Estimates from a network trained on simulations for possibly hypothetical materials (not calculations):

[ML-r2SCAN meta-GGA] (0 0 1) Ni3Pt surface (space group I4/mmm): surface energy = 2.39 J/m2
[ML-RPBE] (1 1 0) Mn4Ge surface (space group I4/m): surface energy = 1.30 J/m2
[ML-r2SCAN meta-GGA] (10-15) Ba3Pd2 surface (space group P6_3/mmc): surface energy = 0.40 J/m2
[ML-r²SCAN+rVV10] (0 1 2) BaTiWO6 surface (space group Pmc2_1): surface energy = 1.04 J/m2
[ML-r2SCAN meta-GGA] U4SiTe3 (space group P2/c), (010) surface: surface energy = 0.65 J/m2
[ML-r²SCAN+rVV10] (1 0 0) LaEuMg4 surface (space group F-43m): surface energy = 0.95 J/m2
[ML-r²SCAN+rVV10] (1 1 0) La3SbI3 surface (space group I4_132): surface energy = 0.51 J/m2
[ML-r2SCAN meta-GGA] (10-11) SrGaMoO6 surface (space group P312): surface energy = 0.44 J/m2
[ML-r²SCAN+rVV10] (1 0 1) Th2ScPbSe6 surface (space group P4mm): surface energy = 0.55 J/m2
[ML-r2SCAN meta-GGA] Mg3Ga2O6 (space group R3c), (01-15) surface: surface energy = 1.51 J/m2
[ML-r2SCAN meta-GGA] (0 1 3) Zn2CuSn surface (space group I-4m2): surface energy = 0.56 J/m2
[ML-r2SCAN meta-GGA] (10-17) CuPdGa2O4 surface (space group R-3m): surface energy = 1.15 J/m2
[ML-r²SCAN+D4] (10-10) Y4C3Br4 surface (space group P-6): surface energy = 0.33 J/m2
[ML-r²SCAN+rVV10] (1 1 0) Ba2YSb2 surface (space group Ibam): surface energy = 0.56 J/m2
[ML-r2SCAN meta-GGA] (2 0 1) Tl2Ag2GeS4 surface (space group Fmm2): surface energy = 0.25 J/m2
[ML-r²SCAN+rVV10] (10-10) Sr2TeSe surface (space group P6_3/mmc): surface energy = 0.69 J/m2